Estimates, from a fitted model

# ML-estimated volume per atom [Å³/atom]; ML-estimated total thermal conductivity [W m⁻¹ K⁻¹]; ML-estimated coefficient of linear thermal expansion [ppm/K]; ML-estimated modulus of elasticity [GPa]; ML-estimated shear modulus G [gigapascals]
MnEu₄Si₂S₃O₈ = 15.0 3.12 7.5 124 48.1
ZnH₆O₄Br₂N₂ = 12.1 0.99 26.8 22.2 8.5
MoCa₃O₅Br₂ = 18.3 1.74 15.9 57 22.4
Sn₄Zn₄La₈Ba₁₃O₃₇ = 16.0 1.41 12.0 135 52
Ca₂YCu₃O₆ = 12.7 4.34 13.0 136 52
V₂Mg₂BaS₈ = 23 1.01 13.8 48.2 18.7
Co₂TmSi₂ [I4/mmm, #139] = 14.5 33.7 10.1 242 94
VSrH₈N₆ClO₃ = 10.7 1.26 22.4 30.9 11.9